These calculated values have been blurred a little, so none is exact

Compound, Space group, Case, Method, Remark, Result
4H-CSi, P63mc, Si-Si pair (Si_{C}–Si_{C}), approximate HSE06, -, transition level below conduction band (+2/+1) 2.5 eV
m-HfO2, -, H-N pair (H_{i}–N_{i}), approximate HSE06, H_i–N_i can rearrange into a lower defect; N_i can rearrange into a lower defect, binding energy (positive if they attract) (H_i(+1) + N_i(-1) → H_i–N_i(0)) 1.01 eV